Estimates only: a machine-learned model predicted what each named method would give, and no value below is a calculation or measurement. Some random noise has been added.

This section concerns germanium containing the Al_Ge substitutional defect and Mn on a host lattice site as nearest neighbours, whose defect binding energy (pair and separate parts all uncharged, positive means bound) in ML-estimated HSE06 is -0.3 eV.
The ML-estimated HSE06 result for the binding energy (separated minus paired, all defects neutral) of the first-neighbour pair formed by a single W atom replacing Si and the Fe_Si substitutional defect in SiGe, ordered as zinc blende (the real alloy is random) is 0.5 eV.
Applied to germanium with the Mg_Ge substitutional defect sitting right next to substitutional Mo (remark: all defects neutral), ML-estimated HSE06 gives the binding energy as 0.6 eV.
The binding energy (neutral pair relative to its separate neutral parts, positive if bound) that ML-estimated HSE06 assigns to substitutional Ti and one H atom in an interstitial position on neighbouring sites in Si (Fd-3m) is about 1.5 eV.
ML-estimated HSE06 | a pair of adjacent defects in germanium comprising substitutional La and a single Ti interstitial | binding energy (cost of moving the two defects far apart, all species neutral) | about 2.0 eV
We consider a vacancy decorated with three Sn on adjacent substitutional sites in germanium after capturing one Ta atom in an interstitial position, for which the ML-estimated HSE06 interstitial detachment energy (cost of moving the added interstitial far from the cluster, all species neutral) is about 2.0 eV.
Turning to the defect in silicon made by adding an interstitial Al atom to a vacancy decorated with three Sn on adjacent substitutional sites (remark: all defects neutral), the ML-estimated HSE06 incremental interstitial binding energy amounts to about 3.52 eV.
The incremental binding energy (separate cluster and interstitial minus the combined complex, all neutral) obtained with ML-estimated HSE06 for the Mo interstitial added to a single Al3V defect in Si (Fd-3m) is about 2.4 eV.
The value we adopt for the ML-estimated HSE06 binding energy (drop in energy from two distant neutral defects to one neutral pair) of a pair of adjacent defects in SiGe, ordered as zinc blende (the real alloy is random) comprising the Zr_Ge substitutional defect and substitutional Y on the Si site is 2.7 eV.
The complex binding energy (sum of the two neutral formation energies minus that of the neutral pair) for the first-neighbour pair formed by one Ti atom in an interstitial position and substitutional Mo on the Ge site in Ge, according to ML-estimated HSE06, is 2.7 eV.
